- Cl₈GaP (Pbcm, #57): ML-r2SCAN+U+rVV10 mh 6.6 mₑ
- H₂₂N₁₀Ni₁₂O₈ (P-1, #2): ML-r2SCAN+rVV10 mh 4.7 mₑ
- AlGeH₄NO₄ (I-4, #82): ML-DFT-r2SCAN mh 7.1 mₑ
- O₆PaRbU (Imma, #74): ML-DFT-r2SCAN mh 2.54 mₑ
- CuH₁₀O₆Se₆Te₁₀ (P-1, #2): ML-r2SCAN+rVV10 mh 2.13 mₑ
- sodium metagallate (Pbca, #61): ML-DFT-r2SCAN mh 6.7 mₑ
- holmium pentaphosphide (P2₁/c, #14): ML-DFT-r2SCAN mh 0.77 mₑ
- Bi2Mg4O9 (P-3c1): ML-DFT-r2SCAN mh 4.2 mₑ
- Cr₃CsLi₃O₁₂Tl₂ (P4/nmm, #129): ML-DFT-r2SCAN mh 3.8 mₑ
- Ba₃I₂Se₄ (C2/c, #15): ML-r2SCAN+rVV10 mh 1.92 mₑ
- ScBi4O8 (Cm): ML-DFT-HSE06 mh 2.19 mₑ
- ordered Ba₂CaAl₁.₅Ga₀.₅O₆ (Fm-3m, #225): ML-DFT-r2SCAN mh 2.82 mₑ
- O₇Sr₂V₂ (C2/m, #12): ML-r2SCAN+U mh 3.8 mₑ
- AlCsS₁₀Sn₄ (P-1, #2): ML-r2SCAN+rVV10 mh 2.12 mₑ
- Rb2PuBr4Cl2 (C2/m): ML-r2SCAN+U+rVV10 mh 2.52 mₑ
- Ce₃Pd₆Rb₇S₁₇Sc (P1, #1): ML-r2SCAN+rVV10 mh 8.3 mₑ
- pyrochlore Mn₂O₇Y₂: ML-DFT-r2SCAN mh 1.97 mₑ
- MoNa₄O₅ (P-1, #2): ML-DFT-r2SCAN mh 15.3 mₑ
- F₆FeMo (P2/c, #13): ML-r2SCAN+U mh 6.5 mₑ
- Na2Ti4O9 (P-1): ML-r2SCAN+rVV10 mh 11.1 mₑ
- palladium(II) selenate (Cc, #9): ML-r2SCAN+rVV10 mh 6.4 mₑ
- O₇TiV₂ (C2/c, #15): ML-r2SCAN+U mh 3.9 mₑ
- F₁₂Mg₂Rh₅ (C2/m, #12): ML-r2SCAN+U mh 7.4 mₑ
- CuF₆Rb (R-3m, #166): ML-DFT-r2SCAN mh 4.9 mₑ